{"formula": "SnSbSe2Br", "sg": "C2/m", "xc": "ML-r2SCAN+rVV10", "energy of formation [eV per atom]": -0.46}
{"formula": "Sc7Ga4Pd2Ru3", "sg": "P3m1", "xc": "ML-r2SCAN meta-GGA", "energy of formation [eV per atom]": -0.71}
{"formula": "Mg2Au", "sg": "P-62m", "xc": "ML-r2SCAN meta-GGA", "energy of formation [eV per atom]": -0.50}
{"formula": "SrAg2Sn2", "sg": "Pnma", "xc": "ML-r2SCAN meta-GGA", "energy of formation [eV per atom]": -0.35}
{"formula": "Lu2Al6Zn2O15", "sg": "P21", "xc": "ML-r2SCAN meta-GGA", "energy of formation [eV per atom]": -2.96}
{"formula": "Ni10Si", "sg": "C2/m", "xc": "ML-r2SCAN meta-GGA", "energy of formation [eV per atom]": -0.11}
{"formula": "Zn2MnWN4", "sg": "R-3m", "xc": "ML-r2SCAN meta-GGA", "energy of formation [eV per atom]": -0.27}
{"formula": "Cs4SbO3", "sg": "P-3m1", "xc": "ML-r2SCAN+rVV10", "energy of formation [eV per atom]": -1.46}